Machine-learning estimates, not calculations

crystal  space group  system  theory  remark  result
cuprite (Cu2O)  -  nearest-neighbor pair of a vacancy on the oxygen site and substitutional germanium on the copper sublattice  ML-estimated HSE06  -  binding energy (positive if they attract) (Fermi level at mid-gap) 0.25 eV
monoclinic HfO2  P21/c  interstitial N beside substitutional Ca on the Hf sublattice  estimated HSE06  shallow levels aren't counted  ε(0/-1) referenced to the valence band edge 2.5 eV
Si  Fd-3m  migration of interstitial Ru, diamond-cubic, charge +1  ML-predicted HSE06  -  migration barrier 1.17 eV
fluorite CaF2  -  single Cu atom replacing Ca directly beside the Mn-on-Ca substitution  ML-estimated HSE06  -  binding energy in the neutral charge state 0.7 eV
bixbyite In2O3  -  Lu on In's site next to Na on In's site  ML-estimated HSE06  shallow levels aren't counted  (+1/0) level measured from the valence band maximum 0.37 eV
monoclinic ZrO2  -  Zr vacancy beside a Ga_Zr substitution  surrogate HSE06  -  binding energy (positive if they attract) (Fermi level at mid-gap) -0.16 eV
quartz-type GeO2  -  Cl_i interstitial beside Ba substituting for Ge  ML-estimated HSE06  shallow levels aren't counted  position of the -1/-3 level above the VBM 4.95 eV
α-Al2O3  -  complex of Be occupying one Al site and Ge at a site normally held by Al at nearest-neighbour separation  surrogate HSE06  -  binding energy for Be_Al(0) + Ge_Al(+1) → Be_Al–Ge_Al(+1) 0.24 eV
diamond (C)  -  In on C's site next to N on C's site  ML-HSE06  -  binding energy (positive if they attract) (In_C(-1) + N_C(0) → In_C–N_C(-1)) 2.07 eV
wurtzite AlN  -  Sn at a site normally held by Al as a nearest neighbour of Y substituting for Al  surrogate HSE06  -  binding energy (positive if they attract) (Sn_Al(+1) + Y_Al(0) → Sn_Al–Y_Al(+1)) -0.02 eV
ceria (CeO2)  Fm-3m  complex of Ce-site Li and vanadium in an interstitial position  ML-predicted hybrid DFT (HSE06)  shallow levels aren't counted  (3+/2+) CTL above the VBM 0.64 eV
β-Ga2O3  -  La on Ga's site next to Ti on Ga's site  estimated HSE06  shallow levels aren't counted  E(+1/0) − E_VBM 3.67 eV
TiSi2  Fddd  vacancy-assisted As on Ti sites (with V_Ti), C54  ML-predicted r2SCAN  -  energy barrier for diffusion (excluding formation) 3.64 eV
wurtzite GaN  P63mc  C interstitial and substitutional O on the N site on neighbouring sites  ML-predicted HSE06  -  pair binding energy at total charge +1 0.35 eV
SnO  P4/nmm  interstitial N atoms in the 0 charge state, tetragonal  ML-predicted r2SCAN  -  kinetic barrier to long-range diffusion 1.27 eV
Ge  Fd-3m  Co atom at an interstitial site in the +3 charge state, diamond-cubic  surrogate HSE06  -  hopping barrier for long-range diffusion 0.79 eV
4H-SiC  -  first-neighbour pair formed by one Ga atom in place of a host Si atom and one As atom in place of a host C atom  ML-estimated HSE06  -  complex binding energy with E_F at the valence band's top 0.34 eV
bixbyite Y2O3  -  Mn_i defect in the first coordination shell of a single Al atom replacing Y  ML-predicted HSE06  shallow levels aren't counted  energy of the 0/-1 transition above the valence band top 4.92 eV
rhombohedral LaAlO3  -  1NN complex of one N atom in an interstitial position with As on the Al sublattice  ML-estimated HSE06  -  binding energy (positive if they attract) (Fermi level at mid-gap) 0.84 eV
wurtzite ZnO  P63mc  substitutional aluminum on the zinc sublattice paired with tantalum at a zinc site  estimated HSE06  -  binding energy of the complex formed via Al_Zn(+1) + Ta_Zn(+2) → Al_Zn–Ta_Zn(+3) -0.91 eV
rutile SnO2  -  -3 state of the Re_Sn–V_Sn complex  ML-predicted r2SCAN  -  rate-limiting migration barrier 3.8 eV
ZnTe  F-43m  Nb on the Zn site paired with a Zn vacancy with charge -2, zinc-blende  surrogate r2SCAN  -  long-range migration barrier 1.47 eV
crystalline InGaZnO4, with Ga and Zn ordered in rows  -  1NN complex of La occupying one In site with substitutional W on the In site  surrogate HSE06  shallow levels aren't counted  thermodynamic +2/+1 level above the valence band 2.63 eV
rock-salt MgO  -  F_O substitution beside Cl replacing an O atom  estimated HSE06  -  binding energy with the Fermi level at mid-gap -0.3 eV